## Ce3Fe3CoSn4Ir4 in I-43m
ML-r2SCAN meta-GGA results
modulus of elasticity in tension: 114 GPa

## C15H22O2 in C2
ML-r2SCAN+rVV10 results
gap to the next-higher conduction band: 0.10 eV

## BaCuSeF in P4/nmm, Pm_Cu defect, growth conditions giving the lowest defect formation energy
ML-r2SCAN with HSE06 band edges results
remark: further charges may be stable
defect formation energy at the valence band maximum (q = 0): 5.55 eV

## Pd5AlTe in P4/mmm
ML-r2SCAN meta-GGA results
650 nm reflectance: 67.4 %

## a-Ge39Si31Te30 (at.%)
ML-r2SCAN+rVV10 results
remark: a learned potential made the glass
average coordination number: 3.4

## ScSbTe3 in Pnma, Ti_Sc defect
ML-HSE06 hybrid DFT results
remark: further charges may be stable
donor ionization energy (+/0): 0.93 eV

## V4Ni9P2O24 in P2_1/c, (100)-oriented surface
ML-r2SCAN+U results
position of filled surface states above the valence band edge: 0.299 eV

## Zn3Te2S in P21, Sb on Te's site
ML-HSE06 hybrid DFT results
remark: further charges may be stable
donor ionization energy (+/0): 2.23 eV

## Ca3MnIn4 in P4/mmm
ML-r2SCAN meta-GGA results
total solar absorptance of an opaque surface: 33.5 %

## Cs2Mg3Ga4 in Cmce
ML-r2SCAN meta-GGA results
σ_abs/V for a small spherical nanoparticle in water at λ = 400–700 nm: 15.1 μm²/μm³

## La2CuSn8 in P4/mmm
ML-r2SCAN meta-GGA results
largest principal plasma frequency: 5.42 eV

## GeSeTe in Cmmm
ML-r2SCAN+rVV10 results
universal anisotropy: 6.3